Neural-network predictions for known or invented materials (not simulated directly).

We ran ML-r2SCAN on Sc₂Zn₈Zr (space group Immm) and found that its absorption of a small sphere in water (700 to 1350 nm) is 5.2 μm²/μm³.
We ran ML-r2SCAN+rVV10 on F-43m CdTe(111)B on P42/m PdS(001) and found that its interface dipole is -0.4 eV.
When rhombohedral Sb₂Te₃(0001) covered by CsCl-type HoHg(111) is calculated with ML-r2SCAN+rVV10 with HSE06 band edges (remark: this method failed a lab check; 4f levels left out), the hole barrier is 0.3 eV.
We ran ML-HSE06 on CoRh3Pt (space group Cmcm) and found that its predicted band gap with spin-orbit coupling is 0.0 eV.
We ran ML-r2SCAN+rVV10 shifted to the HSE06 gap on Br₂CdH₈N₂P₁₀ (space group C2/c) and found that its predicted onset above band gap is 0.15 eV.
We ran ML-r2SCAN+rVV10 with HSE06 band edges on Siᵢ in MgSe₃Si (space group P2₁/c) (under the most favorable growth conditions for the defect) (remark: further charges may be stable) and found that its formation energy with Fermi level at valence band top (charge +2) is 0.3 eV.
We ran ML-r2SCAN on Bi₁₆Nb₁₅ (space group Cm) and found that its Young's modulus is 99 GPa.
We ran ML-r2SCAN on Y4Ti3Au (space group R-3m) and found that its universal anisotropy index is 0.3.
When Ga₂InPt₅ (space group P4/mmm) is calculated with ML-r2SCAN, the plasmonic quality −ε1/ε2 at 633 nm is 0.1.
When Sc₂Se₄Sr (space group Fd3̄m) is calculated with ML-r2SCAN+rVV10, the Poisson ratio is 0.42.
We ran ML-r2SCAN shifted to the HSE06 gap on BO₈PZr₂ (space group I4̄) and found that its onset of direct absorption at 10 per μm is 6.0 eV.
We ran ML-r2SCAN+rVV10 on wurtz-kesterite Li₂Se₄SnZn and found that its predicted band gap with spin-orbit coupling is 2.0 eV.
We ran ML-r2SCAN+rVV10 on V_Ag⁰ in AgPt₂S₂Te (space group C2/m) and found that its change of the net moment by a vacancy is 0.00 μB.
When AuSbSe (space group P2) is calculated with ML-r2SCAN+SOC, the valence spin splitting is 78.9 meV.
When MgNiP₂S₆ (space group Cc) is calculated with ML-r2SCAN+rVV10 shifted to the HSE06 gap, the direct absorption at 589 nm is 0 per μm.
When Li₆Pt₂Rh₃Si₃Tl₃ (space group Amm2) is calculated with ML-r2SCAN, the colour CIELAB (L*) is 78.
When CaS₂Sr (space group P2₁/m) is calculated with ML-r2SCAN+rVV10, the hole density of states mass is 1.3 m_e.
We ran ML-r2SCAN on Ba₆Ga₇In₃O₂₁Sc₂ (space group C2/m) and found that its distance to the next valence band is 0.12 eV.
We ran ML-r2SCAN+rVV10 on Tl10Po2TeI4Cl6 (space group P-4m2) and found that its predicted least direct gap is 1.5 eV.
When BaF₄ (space group P2₁/m) is calculated with ML-r2SCAN, the Debye temperature of the mean phonon frequency is 396 K.
We ran ML-r2SCAN on Ag₃Ca₂Mg (space group P3̄m1) and found that its reflectance (450 nm) is 74 %.
When B2Cr3O12 (space group Fddd) is calculated with ML-r2SCAN, the zero point energy is 93 meV/atom.
When CaMoWO5 (space group R-3m) is calculated with ML-r2SCAN, the size of the spin polarisation at Fermi level is 15 %.
When I₈Li₂Na₂SrTl₂ (space group R3̄m) is calculated with ML-r2SCAN+SOC, the valence spin splitting coefficient α is 0.000 eV Å.